These calculated values have been blurred a little, so none is exact.

The short answer is that the approximate r2SCAN (VASP, on a learned potential's structure, cutoff ev: 450, mesh ang: 32) segregation energy per defect for a Σ5(310) boundary in Cu with C segregated interstitially at both position 1 and position 2 is about -0.48 eV.
Approximate DFT (r2SCAN) predicts the transition level above valence band (0/-2) for the Si<sub>Hf</sub>–Sr<sub>Hf</sub> pair in monoclinic hafnia (remark: the host may rearrange around Si_Hf–Sr_Hf(0)) to be about 1.1 eV.
For Ca-vacancy-assisted migration of Ca-site Ni in fluorite-type calcium fluoride (Fm-3m, no. 225, doubly negative, unpaired electrons: 2), the top of the highest hop in which the guest moves at the approximate hybrid DFT (HSE06) level of theory is 1.96 eV.
Question: For Al0.1875Ga0.8125As0.75Sb0.25/GaAs on GaAs(001), what is the hole barrier from the first layer into the second in approximate HSE06 with spin–orbit coupling? Answer: 0.06 eV.
The segregation energy (from the interior of In0.5Al0.5P) that approximate hybrid DFT (HSE06) assigns to Mg in place of Al, Ga or In at the interface of In0.5Al0.5P on In0.5Ga0.5P(001) (1.55×10¹⁴ per cm²) is about -0.1 eV.
In the approximate r2SCAN+rVV10 with HSE06 band edges description of a Ta(110) contact to CaF<sub>2</sub>(111) (remark: this method failed a lab check: a barrier's change between two metals on one substrate), the electron barrier is about 3.3 eV.
Using approximate hybrid DFT (HSE06), we find that the segregation energy (from the interior of Si0.5Ge0.5) for Cl_i at the Si<sub>0.5</sub>Ge<sub>0.5</sub>/Si(001) heterointerface (1.69×10¹⁴ per cm²) (remark: the alloy is an ordered stand-in) is about 0.02 eV.
Here the hole barrier from the lower sheet into the upper for the 2D heterostructure Bi<sub>2</sub>Te<sub>2</sub>Se/PtO<sub>2</sub> (remark: this method failed a lab check: barrier for holes) is given by approximate r2SCAN+rVV10 with HSE06 band edges as -1.97 eV.
Note on single-layer HfSe<sub>2</sub> in contact with TaS<sub>2</sub>: unrelaxed work of separation with approximate r2SCAN+rVV10 is 0.5 J/m².
Question: For R-3m B6O(0001) on C2/c Nb2O5(100), what is the conduction offset (film less substrate) in approximate r2SCAN+rVV10 with HSE06 band edges? Answer: -0.68 eV.
Question: For the Ga<sub>Al</sub>–N<sub>O</sub> pair in α-aluminum oxide (R-3c, no. 167), what is the binding energy (positive if they attract) (Fermi level at mid-gap) in approximate hybrid DFT (HSE06)? Answer: about 0.0 eV.
The short answer is that the approximate HSE06 with spin–orbit coupling shift of the electron barrier for B_Si at the a-Co<sub>0.50</sub>Si<sub>0.50</sub>/Si contact (plane 3, site 1, 4 Si neighbours, sample 3) is 0.68 eV.
Next is Zn in place of Ge or Si at the interface of Si0.5Ge0.5 on Si(001) (0.84×10¹⁴ per cm²) (remark: the alloy is an ordered stand-in), where approximate DFT (r2SCAN) puts the segregation energy (from the interior of Si) at -0.5 eV.
This section concerns the Mg<sub>Al</sub>–Zn<sub>Al</sub> pair in alpha-aluminum oxide (R-3c, no. 167), whose transition level above valence band (+1/0) in approximate PBE0 is about 0.5 eV.
Here the shift of the electron barrier for P substituting for Si in atomic layer 1 (site 2, coordinated by 2 Ti, 2 Ge and 2 Si) in sample 4 of an amorphous Ti<sub>0.33</sub>(Si,Ge)0.67 contact on Si<sub>0.5</sub>Ge<sub>0.5</sub> is given by approximate r2SCAN (VASP, relaxed) as about -0.2 eV.
